Estimates for ideal, clean interfaces

Crystal, Theory, Remark, Interface separation energy [J/m²]
NbSi₂ (101̄0)/Pb₂OClF (111) interface, ML-estimated r2SCAN+rVV10, this method failed a lab check: work of separation, 1.35
VIr₃ (100)/LiF (100) interface, ML-estimated r2SCAN+rVV10, this method failed a lab check: work of separation, 1.11
P63/mmc Ta3AlC2(0001) on R3m MoS2(0001), ML-estimated r2SCAN+rVV10, this method failed a lab check: work of separation, 2.12
AgCl (100)/NaMgF₃ (010) interface, ML-estimated r2SCAN+rVV10, -, 0.68